Output of a DFT surrogate for known or invented materials (not calculations).

[ML-r2SCAN meta-GGA] cubic Al3Li4Si3O12I [No. 218]: highest transverse thin-film piezoelectric coefficient e31,f = 0.210 C/m2